Machine-learning estimates, not calculations

compound, method, remark, result
CuAlS2(101) with a BaMoO3(110) overlayer, ML-estimated r2SCAN+rVV10, this method failed a lab check: work of separation, interface separation energy 1.58 J/m²
AlInP2(001) [zincblende (100)] with a MnSb(10-10) overlayer, ML-estimated r2SCAN+rVV10, this method failed a lab check: work of separation, interface separation energy 1.12 J/m²
FeAl6(001) with an In(101) overlayer, ML-estimated r2SCAN+rVV10, -, interface separation energy 1.6 J/m²
Pd3Te2(010) with a Mo2B(001) overlayer, ML-estimated r2SCAN+rVV10, -, interface separation energy 3.44 J/m²
Pmn21 Cu3PSe4(110) on I41/a BaAu2O4(100), ML-estimated r2SCAN+rVV10, -, interface separation energy 1.3 J/m²
InSe(0001) [P63/mmc] with a ZrPtGe(001) overlayer, ML-estimated r2SCAN+rVV10, this method failed a lab check: work of separation, interface separation energy 0.89 J/m²
4H-structured SiC(11−20) covered by La(111), ML-estimated r2SCAN+rVV10, this method failed its lab check, work of interfacial separation per unit area 2.93 J/m²
FeSn(20-21) with a Fe2B(101) overlayer, ML-estimated r2SCAN+rVV10, -, interface separation energy 3.01 J/m²
Ni(111) on SrSnO3(001) (orthorhombic perovskite structure), ML-estimated r2SCAN+rVV10, this method failed a lab check: a work of adhesion's change between two substrates, work of interfacial separation per unit area 1.95 J/m²
P-43n Ag3PO4(110) on I-42d CuGaTe2(110), ML-estimated r2SCAN+rVV10, -, interface separation energy 0.84 J/m²
Re(0001) on V-ended V2AlC(0001) (211 MAX structure), ML-estimated r2SCAN+rVV10, "this method has passed no lab check, and failed one on pairs that react", work of interfacial separation per unit area 5.76 J/m²
SiO2(001) [P41212] with a CuSe2(010) overlayer, ML-estimated r2SCAN+rVV10, this method failed a lab check: work of separation, interface separation energy 0.67 J/m²
Bi(0001) on OsO2(110) (rutile structure), ML-estimated r2SCAN+rVV10, "this method has passed no lab check, and failed one on pairs that react", work of interfacial separation per unit area 0.98 J/m²
Pd2Si(10−11) covered by Ag(001), ML-estimated r2SCAN+rVV10, "this method has passed no lab check, and failed one on pairs that react", work of interfacial separation per unit area 2.15 J/m²
Ta5B6(010) with a Ru(10-10) overlayer, ML-estimated r2SCAN+rVV10, -, interface separation energy 6.47 J/m²
Tl(0001) with a Cu(111) overlayer, ML-estimated r2SCAN+rVV10, -, interface separation energy 1.8 J/m²